crystal  space group  system  theory  remark  result
a-Zr0.8Al0.2O1.9/SiGe3  -  -  ML-r²SCAN with hybrid band edges  a learned potential made the glass; this method failed a lab check  conduction band offset of the insulator with respect to the semiconductor 1.96 eV
hexagonal GaMo2C  P63/mmc, hexagonal  neutral Mo-site vacancy (V_Mo), Mo-rich  ML-r2SCAN meta-GGA  -  energy of formation 1.05 eV
triclinic NbLi3O8  P1, triclinic  -  ML-r²SCAN+U  -  predicted bandgap energy 3.02 eV
RbTbSe2(0001) on a TaSe3(001) substrate  -  -  ML-r²SCAN+rVV10  this method failed a lab check  ideal work of separation 0.42 J/m²
MgNb2O6(100) on a CeO2(110) substrate  -  -  ML-r²SCAN+rVV10  this method failed a lab check  ideal work of separation 2.05 J/m²
rhombohedral CaLuO2  R-3m, rhombohedral  -  ML-r2SCAN meta-GGA  -  shear modulus 92 GPa
monoclinic HfBeZnSiN4  Pc, monoclinic  -  ML-r2SCAN meta-GGA  without LO-TO splitting  highest optical phonon frequency at Γ 886 1/cm
SrMg2As2(0001) on a CaMg2N2(0001) substrate  -  -  ML-r²SCAN+rVV10  this method failed a lab check  ideal work of separation 1.06 J/m²
BaAg/a-HfO2  -  -  ML-r2SCAN meta-GGA  a learned potential made the glass; this method failed a lab check  WF_eff 3.27 eV
orthorhombic ordered PbZr0.2Ti0.8O3  Cmm2, orthorhombic  Cl in an interstitial position (Cl_i), under the most favorable growth conditions for the defect  ML-r²SCAN with HSE06 band edges  further charges may be stable  formation energy for E_F in the middle of the band gap 3.51 eV
cubic Pb2Zn  Fm-3m, cubic  (1 1 1) slab  ML-r2SCAN meta-GGA  -  WF 3.88 eV
orthorhombic NiTiY2Sb  Pnma, orthorhombic  (1 0 1) slab  ML-r2SCAN meta-GGA  -  WF 3.16 eV